# Machine-learning estimates for real and hypothetical materials

compound & theory & remark & Ec − EF at the interface [eV] \\
\hline
HfSiS/1L-TiS3 & ML-r2SCAN+rVV10 with HSE06 band edges & this method failed a lab check & 0.30 \\